Estimated by a model fitted to DFT

Task: estimate the ML-predicted r²SCAN+rVV10 result for cubic TiNiSn(110) covered by cubic PbTe(110).
Answer: work of separation 1.58 J/m²

Q: What does ML-predicted r²SCAN+rVV10 give for hexagonal WSe2(0001) covered by cubic TaIr3(111) (remark: this method failed a lab check: work of separation)?
A: The work of separation is 1.37 J/m².

Task: estimate the ML-predicted r²SCAN+rVV10 result for P6/mmm SrAg5(10-10) on C2/m Nb6C5(11-1).
Answer: work of separation 2.31 J/m²

Q: What does ML-predicted r²SCAN+rVV10 give for orthorhombic Sr3As4(010) covered by rhombohedral InF3(01-12)?
A: The work of separation is 1.49 J/m².

Task: estimate the ML-predicted r²SCAN+rVV10 result for I4/mcm Mo5Si3(101) on Pmmn Cu3Sn(100).
Answer: work of separation 3.06 J/m²

Q: What does ML-predicted r²SCAN+rVV10 give for orthorhombic Na2PtO2(001) covered by W(111) [Im-3m] (remark: this method failed a lab check: work of separation)?
A: The work of separation is 1.22 J/m².

Task: estimate the ML-predicted r²SCAN+rVV10 result for orthorhombic CrB4(101) covered by cubic TmMg(110).
Answer: work of separation 3.38 J/m²

Task: estimate the ML-predicted r²SCAN+rVV10 result for hexagonal Ni3N(0001) covered by tetragonal Pt2Si(101).
Answer: work of separation 3.61 J/m²